Surrogate-model predictions

film of cubic LiZn(100) on C15 PrMg2(110) by ML-estimated r2SCAN+rVV10 -> work of interfacial separation 1.7 J/m2
film of α-Ga(111) on hexagonal Ni3N(10-11) by ML-estimated r2SCAN+rVV10 -> work of interfacial separation 4.1 J/m2
MgWO4(−111) (wolframite type)–Sb(0001) interface by ML-estimated r2SCAN+rVV10 (remark: this method failed a lab check: a work of adhesion's change between two substrates) -> work of separation (WoS) 0.3 J/m2
film of tetragonal Zr9S2(001) on anti-Ruddlesden–Popper Ca4Bi2O(001) by ML-estimated r2SCAN+rVV10 (remark: this method failed a lab check: work of separation) -> work of interfacial separation 1.4 J/m2